Within ML-r2SCAN+rVV10, tetragonal AlCuFeIn2S2Te4 (I-42m, No. 121) is found to have a mean κ_lat at 300 K with no phonon–isotope scattering (r2SCAN phonon BTE) of 4.2 W/(m K).

Within ML-r2SCAN+rVV10, Hg3Ga2S6 (P21) is found to have a mean κ_lat at 300 K with no phonon–isotope scattering (r2SCAN phonon BTE) of 0.57 W/(m K).

Within ML-r²SCAN, CaZr(SO4)3 (Cc) (at 300 K) is found to have a κL (isotopically pure) of 0.66 W/(m K).

Within ML-r²SCAN, orthorhombic CrLiS4Sn (Imma, No. 74) (300 K) is found to have a κL (isotopically pure) of 10.1 W/(m K).